Compound, Symmetry, Case, Theory, Remark, Result
CaMg3, Fm-3m, -, ML-r2SCAN, -, enthalpy of formation -0.04 eV per atom
SrY4Au5, P4/mmm, -, ML-r2SCAN, -, incompressibility 79 GPa
Ni2ZrI6, Imma, T/K = 300, ML-r2SCAN+rVV10, -, lattice thermal conductivity without isotope scattering 0.87 W m⁻¹ K⁻¹
Pb(001)–Al-terminated V2AlC(0001) (211 MAX type) interface, -, -, ML-r2SCAN+rVV10, this method failed a lab check, work of separation 1.28 J/m^2
amorphous Nd0.6Al0.4O1.5 on GaN, -, -, ML-r2SCAN with hybrid band edges, a learned potential made the glass; this method failed a lab check; 4f levels left out, conduction band offset (Nd0.6Al0.4O1.5 relative to GaN) 1.82 eV
C12H10K2O6P2, P-4, -, ML-HSE06, -, estimated Eg 4.88 eV
Pd2As/AlGaAs2(110) contact, -, -, ML-r2SCAN with HSE06 band edges, this method failed a lab check, electron Schottky barrier 1.02 eV
La6O8Se, R-3, -, ML-r2SCAN, -, estimated Eg 3.46 eV